Estimates for ideal, clean interfaces

formula  functional  remark  work of separation [J/m²]
Im-3m Li(100) on P4/mmm MnIr(101)  ML-predicted r2SCAN+rVV10  -  2.39
film of iron monosilicide (100) [P2$_1$3] on cesium fluoride (110) [Fm$\bar{3}$m]  ML-predicted r2SCAN+rVV10  -  0.67
film of SrMg(111) [Pm$\bar{3}$m] on calcium selenide (100) [Fm$\bar{3}$m]  ML-predicted r2SCAN+rVV10  this method failed a lab check: work of separation  0.65
film of molybdenum monocarbide (10$\bar{1}$1) [P$\bar{6}$m2] on calcium(111) [Fm$\bar{3}$m]  ML-predicted r2SCAN+rVV10  -  2.25
film of rubidium tetrafluoroaluminate (001) [P4/mbm] on barium hydride chloride (001) [P4/nmm]  ML-predicted r2SCAN+rVV10  -  0.07
wurtzite-type aluminum nitride (11$\bar{2}$0) covered by CuPd(110)  ML-predicted r2SCAN+rVV10  this method failed its lab check  2.2
Pnma SrRuO3(100) on I-42d CuInS2(110)  ML-predicted r2SCAN+rVV10  this method failed a lab check: work of separation  1.29
film of tantalum phosphide (001) [I4$_1$md] on barium nickelate (11$\bar{2}$0) [P6$_3$/mmc]  ML-predicted r2SCAN+rVV10  this method failed a lab check: work of separation  5.34
Im-3m Mo(100) on I4/m Nb4N5(001)  ML-predicted r2SCAN+rVV10  -  5.24
film of TmTl(111) [Pm$\bar{3}$m] on yttrium dodecaboride (111) [Fm$\bar{3}$m]  ML-predicted r2SCAN+rVV10  -  3.32
film of dimolybdenum carbide (010) [Pbcn] on palladium(110) [Fm$\bar{3}$m]  ML-predicted r2SCAN+rVV10  -  4.35
litharge-type lead(II) oxide (001) covered by indium(101)  ML-predicted r2SCAN+rVV10  this method failed a lab check: a work of adhesion's change between two substrates  0.39
Pmc21 AlInN2(100) [wurtzite (11-20)] on Pnma LaYO3(110)  ML-predicted r2SCAN+rVV10  -  2.49
Pm-3n Nb3Te(111) on Im-3m K(111)  ML-predicted r2SCAN+rVV10  -  0.78
I4/m Ti5Se4(100) on P63/mmc PtSb(10-10)  ML-predicted r2SCAN+rVV10  -  0.6
film of SmRh(111) [Pm$\bar{3}$m] on indium phosphide (111)B [F$\bar{4}$3m]  ML-predicted r2SCAN+rVV10  this method failed a lab check: work of separation  2.78
film of Ni$_3$Sn$_4$(001) [C2/m] on Ba$_2$PdF$_6$(100) [Cmce]  ML-predicted r2SCAN+rVV10  this method failed a lab check: work of separation  0.76
film of ZrMo$_2$(110) [Fd$\bar{3}$m] on Sr$_2$GeSe$_4$(100) [Ama2]  ML-predicted r2SCAN+rVV10  this method failed a lab check: work of separation  2.3
film of PtCoO$_2$(01$\bar{1}$2) [R$\bar{3}$m] on zinc oxide (0001)A [P6$_3$mc]  ML-predicted r2SCAN+rVV10  this method failed a lab check: work of separation  1.64
film of cadmium(0001) [P6$_3$/mmc] on yttrium tetraboride (100) [P4/mbm]  ML-predicted r2SCAN+rVV10  -  1.72
film of Hf$_3$AlN(021) [Cmcm] on zirconium dihydride (101) [I4/mmm]  ML-predicted r2SCAN+rVV10  -  2.9
film of YIr$_2$(100) [Fd$\bar{3}$m] on ZrMo$_2$(100) [Fd$\bar{3}$m]  ML-predicted r2SCAN+rVV10  -  6.09
film of HoTl(110) [Pm$\bar{3}$m] on titanium trialuminide (001) [I4/mmm]  ML-predicted r2SCAN+rVV10  -  2.46
film of CoPt(001) [P4/mmm] on actinium dihydride (110) [Fm$\bar{3}$m]  ML-predicted r2SCAN+rVV10  -  1.87
film of titanium diboride (10$\bar{1}$1) [P6/mmm] on GaO$_2$H(100) [Pnma]  ML-predicted r2SCAN+rVV10  this method failed a lab check: work of separation  1.07
Pnma SrCaSi(001) on Pbcn BiVO4(010)  ML-predicted r2SCAN+rVV10  -  1.39
film of titanium(10$\bar{1}$1) [P6$_3$/mmc] on barium zinc fluoride (010) [Cmc2$_1$]  ML-predicted r2SCAN+rVV10  this method failed a lab check: work of separation  1.02
Im-3m Na(110) on P213 PtAl(110)  ML-predicted r2SCAN+rVV10  -  1.67
P213 PtAl(110) on P63/mmc Be(0001)  ML-predicted r2SCAN+rVV10  -  3.1
film of scandium diboride (0001) [P6/mmm] on platinum(100) [Fm$\bar{3}$m]  ML-predicted r2SCAN+rVV10  -  6.26
film of terbium(0001) [P6$_3$/mmc] on tungsten disilicide (001) [I4/mmm]  ML-predicted r2SCAN+rVV10  -  3.72
film of cobalt(111) [Fm$\bar{3}$m] on Ti$_3$Ge(101) [I$\bar{4}$]  ML-predicted r2SCAN+rVV10  -  3.94